| crystal | space group | case | functional | remark | result |
|---|---|---|---|---|---|
| HgInAlO4 | P3m1 | - | ML-r2SCAN | - | ε∞ 4.5 |
| In(101) on TaN-ended Ta2N(11−21) (ε-Fe2N structure) | - | - | ML-r2SCAN+rVV10 | this method failed a lab check | reversible work per unit area to separate the interface into two free surfaces 2.3 J/m² |
| (001)-oriented Al7TcSi8O28 surface | #1 | - | ML-r2SCAN | - | surface energy γ 1.3 J/m² |
| KPu3Se4Br2 | #1 | - | ML-r2SCAN+rVV10 | - | effective mass (holes) 6 m0 |
| Ca11Sr4YO16 (calcium strontium yttrium oxide) | #139 | (103) surface | ML-r2SCAN | - | surface energy γ 0.8 J/m² |
| InAs0.0625P0.9375/Al0.5Ga0.5Sb grown on InAs(110) | - | - | ML-HSE06 + spin-orbit coupling | this method failed a lab check | electron barrier from the first layer into the second layer 1.0 eV |
| I4/mmm Ba2ZrS4(001)/P4/mmm CoPt(001) interface | - | - | ML-r2SCAN+rVV10 | this method failed a lab check | work per unit area to separate the interface into two free surfaces 1.6 J/m² |
| NaSc3Al6Zr6O21(BO3)3F | #160 | fluorine diffusing interstitially, ion charge: -1, path: the easiest | ML-r2SCAN+U on a learned potential's paths | - | Em 1.0 eV |
| amorphous Ge25Sb15Se60 | - | - | ML-r2SCAN+D3 | a learned potential made the glass | formation energy per atom (ΔEf) -0.2 eV atom⁻¹ |
| CsMnGa8Sb3P6 | #1 | - | ML-r2SCAN+rVV10 | - | effective mass (holes) 1.0 m0 |
| BaSnO3/KTaO3 grown on PrScO3(001) | - | - | an ML model of a dielectric-dependent hybrid + spin-orbit coupling | this method failed a lab check | hole barrier from the first layer into the second layer -0.4 eV |
| MgSi7Sn23 | P-1 | - | ML-r2SCAN, quasi-harmonic to first order | - | r²SCAN orientation-averaged coefficient of linear thermal expansion at 300 K 7 10⁻⁶/K |